Predictions of a model fitted to DFT (not simulated directly).

* amorphous Ga35Zn36Zr29 oxide: ML-r²SCAN (remark: a learned potential made the glass) static dielectric constant 15.7
* amorphous yttrium silicon zirconium oxide (Y0.81Si0.1Zr0.09O1.595): ML-r²SCAN (remark: a learned potential made the glass) static dielectric constant 17.7
* amorphous Zn54Nb20Zr18In8 oxide: ML-r²SCAN (remark: a learned potential made the glass) static dielectric constant 19.0
* amorphous Al51La49 oxynitride with 62% N: ML-r²SCAN (remark: a learned potential made the glass) static dielectric constant 20.9